| crystal | space group | case | theory | defect formation enthalpy ΔH$_f$ [eV] |
|---|---|---|---|---|
| HfRh3 | I4/mmm | neutral Hf vacancy, Hf-rich | ML-r2SCAN | 5.54 |